Approximate values from a learned model for known or invented materials (not calculations):

When Lu<sub>2</sub>Te<sub>3</sub> (Imm2) is calculated with ML-r2SCAN and r2SCAN+rVV10, the electronic permittivity is 8.1.

We ran ML-r2SCAN+rVV10 on Cl<sub>6</sub>K<sub>2</sub>Te (Fm-3m) and found that its hole mass is 1.73 m_e.

We ran ML-HSE06 on a learned potential's paths on Ag migration by the vacancy mechanism in AgZnAlSe3 (Cm) (charge: 1, path: the easiest) and found that its migration barrier is 0.57 eV.

When a Cu self-interstitial in AgCuO<sub>4</sub>S (I-4) (in the growth that favours it most) is calculated with ML-r2SCAN with HSE06 band edges (remark: further charges may be stable), the formation energy with Fermi level in mid gap is 1.71 eV.

When Ni3B on Si(111) is calculated with ML-r2SCAN meta-GGA, the interface energy is -0.10 J/m².

When the (104) surface of ZrTi2Bi2 (I4/mmm) is calculated with ML-r2SCAN meta-GGA, the surface energy is 0.72 J/m².

We ran ML-r2SCAN meta-GGA on F<sub>12</sub>In<sub>3</sub>KNa<sub>2</sub> (Cmm2) and found that its bulk modulus is 47.7 GPa.

We ran ML-r2SCAN meta-GGA on a (1 1 0)-oriented AlCuPd<sub>4</sub> surface (C2/m) and found that its work function is 4.66 eV.

When Br<sub>3</sub>ClCuMg (P1) is calculated with ML-r2SCAN+U+rVV10, the mean electron effective mass is 10.6 electron masses.

When C<sub>3</sub>P<sub>3</sub>W<sub>2</sub>Zr<sub>4</sub> (C2/c) is calculated with ML-r2SCAN meta-GGA, the bulk modulus is 209 GPa.

We ran ML-r2SCAN+rVV10 on F<sub>4</sub>GeSr (P4/nmm) and found that its bulk modulus is 42.5 GPa.

When a (0 0 1)-oriented C<sub>13</sub>H<sub>12</sub>MnN<sub>8</sub> surface (P-1) is calculated with ML-r2SCAN meta-GGA, the ionization potential is 4.25 eV.

When LiMoO<sub>6</sub>V (P-1) is calculated with ML-r2SCAN+rVV10, the hole mass is 5.8 m_e.

We ran ML-r2SCAN+rVV10 on P21/m In6S7(101) on P42/mnm SnO2(101) (remark: this method failed a lab check) and found that its work of separation is 0.91 J/m².

When MoNa<sub>2</sub>Pb<sub>3</sub>S<sub>6</sub> (P1) is calculated with ML-r2SCAN+rVV10, the mean lattice thermal conductivity with one isotope of each element at 300 K by the Boltzmann equation in r2SCAN is 0.77 W/(m K).

We ran ML-r2SCAN meta-GGA on Ba<sub>6</sub>DyGd<sub>3</sub>O<sub>20</sub>Te<sub>4</sub> (R-3) and found that its bulk modulus is 99 GPa.

When a-Al<sub>0.85</sub>Nb<sub>0.09</sub>Ti<sub>0.06</sub>O<sub>1.62</sub> is calculated with ML-r2SCAN+rVV10 (remark: a learned potential made the glass), the Young's modulus is 155 GPa.

When the Pu2C3-type Y<sub>2</sub>C<sub>3</sub>(110)/hexagonal CaTa<sub>4</sub>O<sub>11</sub>(11-20) contact is calculated with ML-r2SCAN+rVV10 with HSE06 band edges (remark: this method failed a lab check), the electron barrier is 0.65 eV.

We ran ML-r2SCAN meta-GGA on Hf<sub>6</sub>Pd<sub>5</sub>Tc (Immm) and found that its estimated band gap is 0.00 eV.

When Al<sub>2</sub>FeIr<sub>9</sub> (P4/mmm) is calculated with ML-r2SCAN meta-GGA, the formation energy is -0.32 eV per atom.

We ran ML-r2SCAN+rVV10 with HSE06 band edges on the tetragonal ZrS(001)/hexagonal GaN(0001)A contact (remark: this method failed a lab check) and found that its electron barrier is 0.71 eV.

When F<sub>7</sub>Ga<sub>24</sub>N<sub>32</sub>V (P1) is calculated with ML-r2SCAN meta-GGA, the electronic permittivity by r2SCAN is 5.04.

We ran ML-r2SCAN+rVV10 on a-Te<sub>0.78</sub>Ge<sub>0.13</sub>Se<sub>0.09</sub> (remark: a learned potential made the glass) and found that its formation energy is 0.07 eV/atom.

We ran ML-r2SCAN meta-GGA on OSb<sub>3</sub>Y<sub>4</sub> (P4/nmm) and found that its shear modulus is 38.3 GPa.